Surrogate-model predictions for known or invented materials.

Within ML-HSE06, amorphous silicon-antimony-selenium (19 at.% Si, 8 at.% Sb and 73 at.% Se) (remark: a learned potential made the glass) is found to have an estimated band gap excluding tail states of 2.4 eV.
Within ML-r²SCAN+D3, amorphous arsenic-tellurium (61 at.% As and 39 at.% Te) (remark: a learned potential made the glass) is found to have an estimated band gap excluding tail states of 1.1 eV.
amorphous Si$_{26.9}$Al$_{6.5}$Sr$_{2.5}$O$_{60.3}$N$_{3.8}$ was studied in ML-r2SCAN (remark: a learned potential made the glass), where its estimated E$_g$ (with band tails) equals 4.2 eV.
amorphous Si$_{24.6}$La$_{11.5}$Y$_{2.3}$O$_{45}$N$_{16.6}$ was studied in ML-r2SCAN (remark: a learned potential made the glass), where its estimated E$_g$ (with band tails) equals 3.4 eV.
Within ML-HSE06, amorphous Sb15S7Te46Se32 (remark: a learned potential made the glass) is found to have an estimated band gap excluding tail states of 1.3 eV.
Within ML-r2SCAN, amorphous Si$_{32.78}$Y$_{0.67}$O$_{66.56}$ (remark: a learned potential made the glass) is found to have an estimated E$_g$ (with band tails) of 5.3 eV.
amorphous As oxide was studied in ML-HSE06 (remark: a learned potential made the glass), where its estimated E$_g$ (with band tails) equals 4.3 eV.
amorphous germanium-arsenic-antimony-tellurium-sulfur (34 at.% Ge, 12 at.% As, 9 at.% Sb, 32 at.% Te and 13 at.% S) was studied in ML-HSE06 (remark: a learned potential made the glass), where its estimated band gap excluding tail states equals 1.4 eV.
Within ML-HSE06, amorphous Ge77Y23 oxide (remark: a learned potential made the glass) is found to have an estimated E$_g$ (with band tails) of 4.7 eV.
amorphous Si89Ta11 oxide was studied in ML-HSE06 (remark: a learned potential made the glass), where its estimated E$_g$ (with band tails) equals 5.8 eV.
Within ML-HSE06, non-crystalline Ti-doped SiO$_{2}$ (3 cation % Ti) (remark: a learned potential made the glass) is found to have an estimated E$_g$ (with band tails) of 5.8 eV.
Within ML-r2SCAN, amorphous Al$_{15.3}$Si$_{15.3}$Ti$_{5.8}$O$_{60.4}$N$_{3.2}$ (remark: a learned potential made the glass) is found to have an estimated E$_g$ (with band tails) of 2.7 eV.